Task: estimate the ML-r²SCAN result for the IrGa/Si(111) metal-semiconductor junction.
Answer: interface energy per unit area -0.2 J/m²

Task: estimate the ML-r²SCAN result for the WC/Si(001) metal-semiconductor junction, with In segregated at the interface.
Answer: interface energy per unit area 2.4 J/m²

Q: What does ML-r²SCAN give for the Sc3In/6H-SiC(0001) metal-semiconductor junction?
A: The interface energy per unit area is 0.5 J/m².

Q: What does ML-r²SCAN give for RhTe on 4H-SiC(000-1)?
A: The interface energy per unit area is 0.8 J/m².

Q: What does ML-r²SCAN give for the Pd5In3/Si(111) metal-semiconductor junction, with C segregated at the interface?
A: The interface energy per unit area is 0.6 J/m².

Q: What does ML-r²SCAN give for the Ni2In/ZnTe(001) metal-semiconductor junction?
A: The interface energy per unit area is 0.4 J/m².

Task: estimate the ML-r²SCAN result for the LaRu2/GaAs(110) metal-semiconductor junction.
Answer: interface energy per unit area -1.4 J/m²

Task: estimate the ML-r²SCAN result for the TiN/4H-SiC(000-1) metal-semiconductor junction.
Answer: interface energy per unit area 1.2 J/m²

Q: What does ML-r²SCAN give for the ZrAg/Ge(001) metal-semiconductor junction?
A: The interface energy per unit area is -0.8 J/m².

Q: What does ML-r²SCAN give for WN on ZnO(0001)?
A: The interface energy per unit area is -1.5 J/m².

Q: What does ML-r²SCAN give for the YRh2/Ge(001) metal-semiconductor junction?
A: The interface energy per unit area is 0.0 J/m².

Task: estimate the ML-r²SCAN result for the NbB2/InGaAs2(110) metal-semiconductor junction.
Answer: interface energy per unit area 1.3 J/m²

Task: estimate the ML-r²SCAN result for Mo3Si on AlP(001).
Answer: interface energy per unit area 1.5 J/m²

Task: estimate the ML-r²SCAN result for the TiGe2/α-Ga2O3(0001) metal-semiconductor junction.
Answer: interface energy per unit area -1.8 J/m²

Q: What does ML-r²SCAN give for the ErSi/CdS(10-10) metal-semiconductor junction?
A: The interface energy per unit area is -1.3 J/m².

Q: What does ML-r²SCAN give for ScCo on AlGaAs2(001)?
A: The interface energy per unit area is 0.0 J/m².

Q: What does ML-r²SCAN give for Zr3Ga2 on GaN(0001)?
A: The interface energy per unit area is -0.2 J/m².

Task: estimate the ML-r²SCAN result for the NbGe2/Ge(110) metal-semiconductor junction.
Answer: interface energy per unit area 1.2 J/m²

Task: estimate the ML-r²SCAN result for the Mo3P/Ge(001) metal-semiconductor junction.
Answer: interface energy per unit area 1.2 J/m²

Q: What does ML-r²SCAN give for the YIr/SiGe(110) metal-semiconductor junction?
A: The interface energy per unit area is -0.1 J/m².

Q: What does ML-r²SCAN give for the ScPd3/β-Ga2O3(001) metal-semiconductor junction?
A: The interface energy per unit area is -0.3 J/m².

Task: estimate the ML-r²SCAN result for the MgIn/AlGaN2(000-1) metal-semiconductor junction.
Answer: interface energy per unit area 0.9 J/m²

Task: estimate the ML-r²SCAN result for the ErBi/AlGaSb2(001) metal-semiconductor junction.
Answer: interface energy per unit area 0.3 J/m²

Task: estimate the ML-r²SCAN result for the NbAu2/c-BN(110) metal-semiconductor junction.
Answer: interface energy per unit area 3.7 J/m²

Task: estimate the ML-r²SCAN result for the TiCu2Al/O-terminated diamond(001) metal-semiconductor junction.
Answer: interface energy per unit area -4.3 J/m²

Task: estimate the ML-r²SCAN result for NbNi3 on BAs(110).
Answer: interface energy per unit area 1.3 J/m²

Task: estimate the ML-r²SCAN result for the ErGa2/BeTe(110) metal-semiconductor junction.
Answer: interface energy per unit area 0.1 J/m²

Task: estimate the ML-r²SCAN result for the ScAu/c-BN(001) metal-semiconductor junction.
Answer: interface energy per unit area 2.0 J/m²

Task: estimate the ML-r²SCAN result for the Pd2Ge/ZnS(001) metal-semiconductor junction.
Answer: interface energy per unit area 1.3 J/m²

Q: What does ML-r²SCAN give for WB2 on Si(111), with segregated Ca?
A: The interface energy per unit area is 1.1 J/m².

Task: estimate the ML-r²SCAN result for the AuPb2/F-terminated diamond(001) metal-semiconductor junction.
Answer: interface energy per unit area -3.5 J/m²

Task: estimate the ML-r²SCAN result for the Tm/ZnO(10-10) metal-semiconductor junction.
Answer: interface energy per unit area -7.1 J/m²